Rough figures, taken from calculations and perturbed at random

α-Al2O3, C replacing an Al atom by approximate HSE06 → thermodynamic +2/+1 level above the valence band 0.45 eV
monoclinic HfO2 (P21/c), Ti_Hf substitutional defect next to interstitial N by approximate HSE06 (remark: Ti_Hf–N_i can rearrange into a lower defect) → +1/-1 level relative to the VBM 2.2 eV
4H-SiC (P63mc), B on C's site next to Si on C's site by approximate HSE06 (remark: at or just beyond a band edge in HSE06) → ε(+2/+1) above the valence band maximum -0.23 eV
HfZrO4 (Pc), nearest-neighbor pair of W in place of one Hf atom and a Sc atom occupying a Hf site, an ordered alloy by approximate HSE06 (remark: some electrons of Sc_Hf–W_Hf(-4) may be the host's own; some electrons of Sc_Hf–W_Hf(-5) may be the host's own) → transition level above valence band (-4/-5) 5.19 eV
2H-MoS2 (P63/mmc), N_S-N_S pair by approximate HSE06 (remark: N_S–N_S(-2) has its parts in two layers) → energy of the 0/-2 transition above the valence band top 0.49 eV
wurtzite AlN, H at an interstitial site adjacent to a single Ge atom replacing Al by approximate HSE06 → transition level above valence band (0/-2) 5.12 eV
monoclinic Ga2O3, C_O substitution paired with In at a Ga site by approximate HSE06 (remark: the host may rearrange around C_O–In_Ga(+2)) → position of the +3/+2 level above the VBM 2.11 eV